Rough figures, taken from calculations and perturbed at random.

This section concerns vacancy-mediated vanadium diffusion on the Pt sublattice in fcc Pt (remark: In r2SCAN the guest polarises the host, so that the supercell has 14 Bohr magnetons at the lowest form, and 4 at the saddle), whose solute-vacancy binding energy (positive if they attract) in approximate r²SCAN is about 0.12 eV.
We consider diffusion of the Au<sub>Nb</sub>-V<sub>Nb</sub> complex in bcc Nb, for which the approximate r²SCAN solute-vacancy binding energy (positive if they attract) is about 0.1 eV.
Property: solute-vacancy binding energy (positive if they attract); system: Mg migration by the vacancy mechanism in Nb (Im-3m, bcc, on Nb's site, paired with a vacancy of Nb); approximate r²SCAN value: 0.3 eV.
We consider diffusion of the In<sub>Pt</sub>-V<sub>Pt</sub> complex in fcc Pt, for which the approximate r²SCAN solute-vacancy binding energy (positive if they attract) is about 0.09 eV.
